Estimated by a model fitted to DFT

## Cu(001)/Fe2P-structured Pd2Si(10−11)
ML-predicted r2SCAN+rVV10 results
remark: this method has passed no lab check, and failed one on pairs that react
interface separation energy: 2.73 J m-2

## hexagonal Hf5Al3N(10-10)/cubic MnS(100)
ML-predicted r2SCAN+rVV10 results
remark: this method failed a lab check: work of separation
work of separation per unit area: 1.48 J m-2